Task: estimate the ML-RPBE result for the (112) surface of Mn3Pd5CuTl in P4/mmm.
Answer: adsorption energy of CO calculated with the RPBE functional -1.0 eV